ML estimates for known or invented materials:

Within ML-HSE06, I on Se's site in Cd4PoSe3 (Pmm2) (remark: further charges may be stable) is found to have a (+/0) level relative to the valence band maximum of 0.86 eV.
Within ML-r2SCAN+rVV10, a (010) slab of Bi<sub>2</sub>SeS<sub>2</sub> (C222) is found to have an ionization potential (IP) of 5.60 eV.
Within ML-r2SCAN+rVV10 with HSE06 band edges, the antimony(0001)/magnesium titanate (10−14) interface is found to have an electron injection barrier of 1.38 eV.
Within ML-HSE06, a (001) slab of RbY(TeO<sub>3</sub>)<sub>2</sub> (Pnma) (from the bulk band edges) is found to have an ionization potential (IP) of 5.83 eV.
Tungsten vacancy (v<sub>W</sub>) diffusion in Cs<sub>2</sub>Ni<sub>2</sub>W<sub>3</sub>O<sub>12</sub> (P2<sub>1</sub>3) (ion charge: 2, path: the easiest) was studied in ML-r2SCAN on a learned potential's paths, where its E<sub>mig</sub> equals 2.40 eV.
Within ML-r2SCAN+rVV10, amorphous 45TiO<sub>2</sub>–37HfO<sub>2</sub>–13ZrO<sub>2</sub>–5SiO<sub>2</sub> (mol%) (remark: a learned potential made the glass) is found to have a mass density (ρ) of 6.20 g/cm^3.
Within ML-r2SCAN+rVV10, Ca<sub>8</sub>As<sub>5</sub>Br (Pnna) is found to have a compression modulus of 43.8 GPa.
NaVCdFe2F10 (Cmc21) was studied in ML-HSE06, where its estimated bandgap energy equals 2.38 eV.
Within ML-r2SCAN+U, CdTiMoO6 (P-31c) (at 300 K) is found to have a phonon thermal conductivity of the isotopically pure crystal of 2.97 W m⁻¹ K⁻¹.
Within ML-r2SCAN, amorphous Ti67Si19Mg14 oxide (remark: a learned potential made the glass) is found to have a ΔE<sub>f</sub> of -2.90 eV per atom.
Within ML-r2SCAN+rVV10, the rhodium(111)/vanadium pentoxide (001) interface (remark: this method failed a lab check) is found to have a work of interfacial separation per unit area of 0.99 J/m^2.
CaMnHf2Se6 (P1) was studied in ML-r2SCAN+rVV10 (remark: without LO-TO splitting), where its highest Γ-point phonon frequency equals 252 cm^-1.